{"formula": "Sc2Cr4Ga3SiGe4", "sg": "I4mm", "xc": "ML-r²SCAN+rVV10", "heat of formation [eV atom⁻¹]": -0.3}